Learned estimates of DFT results (not calculations)

[ML-DD-RSH-CAM] ScIn3F6 (I4/m), F vacancy (remark: further charges may be stable): transition level above valence band (+1/0) = 2.47 eV
[ML-r2SCAN+U] ZnFeO(AsO4) (Cc) (remark: without LO-TO splitting): highest zone-center phonon frequency = 883 cm⁻¹
[ML-r2SCAN meta-GGA] Sr2ZnHfSe5 (Cmc21): electronic permittivity = 6.81
[ML-r2SCAN+rVV10 with HSE06 band edges] P4/nmm SnO(001) on top of F-43m BAs(110): valence offset (film less substrate) = 0.02 eV
[ML-G0W0 with spin-orbit coupling] Tl2Sb2O(AsO4)2 (P21212): predicted band gap = 4.52 eV
[ML-r2SCAN meta-GGA] InSc5N4 (P63/mmc), neutral indium-site vacancy (V_In), In-rich growth conditions: formation energy = 1.98 eV
[ML-HSE06+SOC] Al0.875In0.125N/Ga0.6875Al0.3125N heterojunction grown on AlN(0001) (remark: this method failed a lab check): hole barrier from the first layer into the second = -0.24 eV
[ML-HSE06+SOC] In0.375Ga0.625As0.5Sb0.5/InAs0.125P0.5625Sb0.3125 heterojunction grown on GaP0.0625Sb0.9375(001) (remark: this method failed a lab check): electron barrier from the first layer into the second = -0.04 eV
[ML-r2SCAN+rVV10 with HSE06 band edges] In(101)–1L-GaTe interface (remark: this method failed a lab check): electron barrier = 0.41 eV
[ML-r2SCAN with hybrid band edges] amorphous Si1O1.71P0.19 on 4H-SiC (remark: a learned potential made the glass; this method failed a lab check): electron barrier = 3.38 eV
[ML-HSE06 hybrid DFT] Sr3Ca2NpRh6O17 (Fd-3m): predicted band gap = 2.19 eV
[ML-r2SCAN+rVV10] bilayer Bi2TeS2 (remark: this method failed a lab check): work of separation = 0.278 J/m²